Machine-learning estimates, not calculations

Y2O3 (Ia-3), Se migration by the vacancy mechanism, bixbyite, on O's site, paired with a vacancy of O, charge -2 | ML-estimated r2SCAN | migration barrier: 3.19 eV
ZnTe (F-43m, cubic), vanadium diffusing interstitially, zinc-blende, 3+ charge state | ML-estimated r2SCAN | migration barrier: 1.23 eV
HfO2 (Pca21, orthorhombic), In diffusing interstitially, polar orthorhombic, 1+ charge state | estimated HSE06 | migration barrier: 1.66 eV
SiC (P63mc, hexagonal), vacancy-mediated F diffusion on the Si sublattice, 4H, neutral charge state | ML-predicted HSE06 | migration barrier: 6.84 eV
ZnO (P63mc, hexagonal), vacancy-mediated Nb diffusion on the Zn sublattice, wurtzite, 2- charge state | ML-estimated r2SCAN | migration barrier: 1.4 eV